La2EuMoO6 in P21/c
functional: ML-r2SCAN meta-GGA
elastic constant (C66): 72.4 GPa

Fe3 Ga1 Si2 in P4/mmm, no. 123
functional: ML-r2SCAN meta-GGA
elastic constant (C66): 153.3 GPa

ordered Hf$_{0.4}$Zr$_{0.6}$MnGe$_2$ in Pbam, no. 55
functional: ML-r2SCAN meta-GGA
elastic constant (C66): 85.4 GPa

Cu1 Zn5 in Cmmm, no. 65
functional: ML-r2SCAN meta-GGA
elastic constant (C66): 49.3 GPa

Co3 Ga1 Y4 in Amm2, no. 38
functional: ML-r2SCAN meta-GGA
elastic constant (C66): 35.0 GPa

B1 La2 O6 Y1 in P2$_1$/c, no. 14
functional: ML-r2SCAN meta-GGA
elastic constant (C66): 72.4 GPa

Ga1 Mg1 Y2 in I4/mmm, no. 139
functional: ML-r2SCAN meta-GGA
elastic constant (C66): 49.5 GPa

As2 La1 Pd1 Zn1 in P$\bar{4}$2m, no. 111
functional: ML-r2SCAN meta-GGA
elastic constant (C66): 20.5 GPa

Ge1 N3 Ta1 in Pnma, no. 62
functional: ML-r2SCAN meta-GGA
elastic constant (C66): 105.7 GPa

Ba2 Hf1 N2 in P4$_2$/mnm, no. 136
functional: ML-r2SCAN meta-GGA
elastic constant (C66): 29.9 GPa

La1 Ni1 P2 Ru1 in Fmmm, no. 69
functional: ML-r2SCAN meta-GGA
elastic constant (C66): 64.1 GPa

Ga1 S5 Sn2 Zr1 in Cmc2$_1$, no. 36
functional: ML-r2SCAN meta-GGA
elastic constant (C66): 23.8 GPa

Ag4 Ba5 Zn1 in P4/mmm, no. 123
functional: ML-r2SCAN meta-GGA
elastic constant (C66): 12.8 GPa

Ba2 Bi2 Mg2 Se1 in I4/mmm, no. 139
functional: ML-r2SCAN+rVV10
elastic constant (C66): 30.0 GPa

C3 Cl9 F1 La2 Lu5 N3 in Cmmm, no. 65
functional: ML-r2SCAN meta-GGA
elastic constant (C66): 14.2 GPa

Ir1 Ni1 P1 Pd1 in P2/m, no. 10
functional: ML-r2SCAN meta-GGA
elastic constant (C66): 85.5 GPa

ordered Zn$_{0.75}$Hg$_{0.25}$Te$_{0.5}$S$_{0.5}$ in Pmc2$_1$, no. 26
functional: ML-r2SCAN+rVV10 and r2SCAN
elastic constant (C66): 16.9 GPa

K1 S4 Ta1 Tl2 in Pmn2$_1$, no. 31
functional: ML-r2SCAN+rVV10 and r2SCAN
elastic constant (C66): 2.9 GPa

Sr2Th3Si3O16 in P1
functional: ML-r2SCAN meta-GGA
elastic constant (C66): 41.3 GPa

C$_6$H$_{16}$Cl$_4$B$_2$Pb in P2$_1$/c, no. 14
functional: ML-r2SCAN+rVV10
elastic constant (C66): 4.8 GPa

Hf6ZnO in P-1
functional: ML-r2SCAN meta-GGA
elastic constant (C66): 72.4 GPa

fluorine in Cmce, no. 64
functional: ML-r2SCAN+rVV10
elastic constant (C66): 9.8 GPa

Ni1 Ru3 Zn4 in P4/mmm, no. 123
functional: ML-r2SCAN meta-GGA
elastic constant (C66): 110.2 GPa

Mg4Au2In3 in C2/m
functional: ML-r2SCAN meta-GGA
elastic constant (C66): 25.7 GPa